compound; symmetry; case; method; remark; result
LiBaLaMoO6; R3, no. 146; -; ML-HSE06+D3; -; estimated electronic band gap 3.93 eV
a-Hf–Al–Zr–Si–O (15.3 at.% Hf, 8 at.% Al, 6.2 at.% Zr, 5.2 at.% Si and 65.3 at.% O); -; -; ML-r2SCAN; a learned potential made the glass; static k value 14.6
film of V3Ir on Si(001), with P segregation; -; -; ML-r2SCAN with HSE06 band edges; this method failed a lab check; Schottky barrier height for electrons 0.52 eV
Sr2PoTe; P4/nmm; Te vacancy; ML-HSE06; further charges may be stable; donor level (1+/0) above Ev 1.85 eV
Mg2CrTi3S8 (magnesium chromium titanium sulfide); R-3m, no. 166; neutral Va_Ti defect, Ti-rich; ML-r2SCAN; -; formation enthalpy 3.63 eV
Pd(111) on Ca-terminated orthorhombic perovskite-structured CaSnO3(010); -; -; ML-r2SCAN+rVV10 with HSE06 band edges; -; Schottky barrier height for electrons 1.22 eV
Ra3Cr2Co2GeS10; Pm, no. 6; -; ML-r2SCAN; -; E_f -1.29 eV atom⁻¹
La4AuGa3 intermetallic; Pmm2, no. 25; -; ML-r2SCAN; -; plasma frequency ωp 2.31 eV
Ca4CdSe5 (calcium cadmium selenide); R3m, no. 160; -; ML-r2SCAN; -; electronic contribution to the dielectric constant from r2SCAN 4.06
SrBi6O4(VO4)4; P-1; at 300 K; ML-r2SCAN; -; isotopically pure lattice thermal conductivity 0.99 W m⁻¹ K⁻¹
Ag3Si (silver silicide); Pm-3m, no. 221; -; ML-r2SCAN, quasi-harmonic to first order; -; direction-averaged linear expansion coefficient αL(300 K) computed with the r2SCAN functional 23.3 ppm/K
CdSSe (75% Se)/Cd0.9375Mg0.0625S0.875Te0.125 heterojunction on a (001) InP0.8125Sb0.1875 substrate; -; -; ML-HSE06+SOC; this method failed a lab check; valence band offset (CdS0.25Se0.75 relative to Cd0.9375Mg0.0625S0.875Te0.125) 0.03 eV
Ba3Hg3Pt4S12 (barium mercury platinum sulfide); P2_1/c, no. 14; -; ML-HSE06; -; estimated electronic band gap 2.09 eV
Y3Ti2Ge3 (yttrium titanium germanide); P6_3/mcm, no. 193; (0001) slab; ML-PBEsol; -; electron work function 3.19 eV
Li10ZnP4S16; P1, no. 1; (-111) slab; ML-r2SCAN; -; surface formation energy 0.31 J m-2
Cd3SeS2; Fdd2, no. 43; In_Cd defect; ML-r2SCAN+rVV10 with HSE06 band edges; further charges may be stable; acceptor level (0/1-) above Ev 2.18 eV